Estimated by a model fitted to DFT

Within ML-estimated HSE06, the As–Re complex (AsO–ReAl) in alpha-Al2O3 is found to have a binding energy for As_O⁻ + Re_Al⁻ → (As_O–Re_Al)²⁻ (positive means attraction) of 0.64 eV.